crystal, symmetry, case, method, result
neodymium zinc nitride Nd2ZnN, Cmcm, (023) face, ML-r²SCAN, work function φ 2.80 eV
barium cadmium antimonide BaCd2Sb2, Pnma, -, ML-r²SCAN, static k value 26.2